Machine-learning estimates for possibly hypothetical materials (not calculations)

[ML-r²SCAN with HSE06 band edges] KNa₃Pa₄O₁₂ in Im3̄, No. 204, K monovacancy (remark: further charges may be stable): acceptor ionization energy (0/−1) = 0.65 eV
[ML-HSE06] YTaO₄ in P2/c, No. 13, N at the O position (remark: further charges may be stable): acceptor ionization energy (0/−1) = 1.96 eV
[ML-DD-RSH-CAM] HfO₂ in Pca2₁, No. 29, vanadium at the Hf position (remark: further charges may be stable): acceptor ionization energy (0/−1) = 2.64 eV
[ML-r²SCAN+rVV10 with HSE06 band edges] KLiY₂S₄ in C222, No. 21, S antisite on the Li site (remark: further charges may be stable): acceptor ionization energy (0/−1) = 1.42 eV
[ML-r²SCAN with HSE06 band edges] Ba₂MgC₆O₆N₆ in R3̄, No. 148, K at the Ba position (remark: further charges may be stable): acceptor ionization energy (0/−1) = 1.19 eV
[ML-r²SCAN with HSE06 band edges] GaAs in P63mc, O on As's site (remark: further charges may be stable): acceptor ionization energy (0/−1) = 0.85 eV
[ML-HSE06] Ho2Se3 in Fddd, Se vacancy (remark: further charges may be stable; 4f levels left out): acceptor ionization energy (0/−1) = 2.39 eV
[ML-r²SCAN+rVV10 with HSE06 band edges] ZnCd₃Se₄ in P4̄3m, No. 215, Se antisite on the Cd site (remark: further charges may be stable): acceptor ionization energy (0/−1) = 1.62 eV